These calculated values have been blurred a little, so none is exact.

The unrelaxed work of separation for the 1L ZrSe$_2$/NbSe$_2$ interface, according to approximate r2SCAN+rVV10, is about 0.35 J/m².
The approximate DFT-r2SCAN number for the unrelaxed work of separation of CoTc on amorphous ZrO2 (remark: a learned potential made the glass) is 2.76 J/m².
In the approximate r2SCAN+rVV10 description of the 1L SnO/Nb(100) interface (remark: the sheet didn't stay whole), the unrelaxed work of separation is about 1.53 J/m².
We report the approximate DFT-r2SCAN unrelaxed work of separation for a crystalline MoNbC$_2$ gate electrode on a-HfO$_2$, with 7 O/nm² at the interface (remark: a learned potential made the glass) as 1.69 J/m².
The table lists the approximate DFT-r2SCAN unrelaxed work of separation for a crystalline AlMg gate electrode on a-Al$_2$O$_3$ (remark: a learned potential made the glass) as about 1.45 J/m².
For the unrelaxed work of separation for an Ir gate electrode on a-Al$_2$O$_3$ (remark: a learned potential made the glass), the approximate DFT-r2SCAN value is about 2.25 J/m².
If approximate DFT-r2SCAN is used for crystalline TiN on amorphous ZrO2 (remark: a learned potential made the glass), the resulting unrelaxed work of separation is about 1.97 J/m².
Approximate r2SCAN+rVV10 predicts the unrelaxed work of separation for monolayer MoSSe (Se side down) on Td-MoTe2 to be 0.2 J/m².
We consider the 1L SnS/Td-MoTe$_2$ interface, for which the approximate r2SCAN+rVV10 unrelaxed work of separation is about 0.47 J/m².
For a Zr gate electrode on a-Al$_2$O$_3$ (remark: a learned potential made the glass), we find the approximate DFT-r2SCAN unrelaxed work of separation to be about 3.4 J/m².
For a Ta$_3$Ca gate electrode on a-SiO$_2$ (remark: a learned potential made the glass), approximate DFT-r2SCAN gives the unrelaxed work of separation as 1.8 J/m².
Our approximate r2SCAN+rVV10 estimate of the unrelaxed work of separation for the 1L h-BN/Pd(100) interface is 0.6 J/m².
With exchange and correlation described by approximate DFT-r2SCAN, the unrelaxed work of separation for a Tl$_3$Y gate electrode on a-SiO$_2$ (remark: a learned potential made the glass) is 1.12 J/m².
For the unrelaxed work of separation for the 1L SnS/Ca$_2$N interface (remark: the sheet didn't stay whole), the approximate r2SCAN+rVV10 value is 2.51 J/m².
For a crystalline ZrN gate electrode on a-HfSiO$_4$, with 4.5 O/nm² at the interface (remark: a learned potential made the glass), the unrelaxed work of separation expected from approximate DFT-r2SCAN is about 3.15 J/m².
